Note: every value here is a machine-learned estimate of the named method's result; none was calculated or measured. Some random noise has been added.

In this work, the neutral-pair binding energy (positive when the pair is more stable than its separate neutral parts) for the nearest-neighbour configuration of an extra vanadium atom between lattice sites and substitutional O on the As site in In0.5Ga0.5As, with In and Ga in alternate (001) planes (the real alloy is mostly random) at the ML-estimated HSE06 level is 1.46 eV.
Q: What is the ML-estimated r2SCAN interfacial dopant segregation energy for an extra B atom between lattice sites at an interface site in the Er2Pt/SiGe(110) stack (remark: an idealized interface)? A: -3.5 eV.
Question: For substitutional Se on the Si site located at the Si(001)/Mo boundary (remark: an idealized interface), what is the best-site segregation energy in ML-estimated r2SCAN? Answer: -1.6 eV.
According to ML-estimated r2SCAN, the interfacial work of separation for Ir(111) on ilmenite-type ZnTiO3(0001) with 6.8 S atoms per square nanometre between them (remark: not checked against measurements) equals 0.3 J/m2.
Based on ML-estimated HSE06, the total binding energy (energy released on assembling the neutral cluster from isolated neutral defects) for a monovacancy with one Se and one As substituted in its first shell in Si (Fd-3m) is estimated at about 4.7 eV.
Modelling 4H-SiC containing a single Na interstitial and interstitial Ag as nearest neighbours with ML-estimated HSE06, one finds that the pair stabilization energy (energy saved by combining two neutral defects into a neutral complex) is 2.11 eV.
For an overlayer of Rh(111) on Ni2B(101) (CuAl2 structure) with H at 7.1 atoms per nm² at the buried interface (remark: this method has passed no lab check, and failed one on pairs that react), ML-estimated r2SCAN+rVV10 gives the interfacial work of separation as 3.7 J/m2.
This section concerns Ni(001) on β-YF3-type YF3(111) with an amount of Mg equivalent to 0.78 ML between them (remark: not checked against measurements), whose relaxed work of separation (impurity left on the energetically preferred surface) in ML-estimated r2SCAN is 0.8 J/m2.
The predicted binding energy for SiGe with Cr at an interstitial site sitting right next to Pt on the Ge sublattice (remark: all defects neutral), using ML-estimated HSE06, is 1.7 eV.
Density functional theory with ML-estimated HSE06 puts the neutral-interstitial binding energy for the defect in silicon made by adding interstitial Cr to the vacancy-centred BV cluster at 3.7 eV.
Checked the ML-estimated r2SCAN segregation energy per atom (most stable interface position minus a position inside the semiconductor) for Sn substituting for Si at the interface between Ca5Ge3 and Si(001) (remark: an idealized interface) and got -1.1 eV.
Result for corundum-type In2O3(0001) coated with Ru(0001), with 12.7 atoms of Al per square nanometre at the boundary (remark: not checked against measurements), ML-estimated r2SCAN level, interfacial work of separation: about 2.49 J/m².
Density functional theory with ML-estimated HSE06 puts the defect-pair binding energy (all species neutral, positive for attraction) for Sr at a site normally held by Si and the Ga-on-Si substitution side by side in Si (Fd-3m) at 0.7 eV.
The table lists the ML-estimated r2SCAN+rVV10 work of separation (relaxed separated slabs minus the joined interface, per unit area, with the impurity on its preferred side) for Sn(100) deposited over 7.2e14 atoms/cm² of Ti on TaN(10-11) (ε-TaN structure) (remark: this method has passed no lab check, and failed one on pairs that react) as 3.20 J/m2.
With ML-estimated HSE06, the binding energy (drop in energy from two distant neutral defects to one neutral pair) for Si occupying one O site adjacent to one Cr atom in an interstitial position in SnO is 1.22 eV.
We report the ML-estimated HSE06 neutral-state binding energy for a defect pair in fluorite CaF2 with the Hf_i defect next to the O_F substitutional defect as 7.6 eV.
Evaluating the association energy (energy released on pairing, with all species neutral) for a defect pair in monolayer MoSe2 with an extra Au atom on the monolayer next to La at a site normally held by Mo with ML-estimated HSE06 gives about 1.12 eV.
For the pair binding energy (energy of the isolated neutral defects minus that of the neutral pair) for a complex of substitutional Ba on the La site and Ta occupying one La site at nearest-neighbour separation in hexagonal La2O3, the ML-estimated HSE06 value is 4.2 eV.
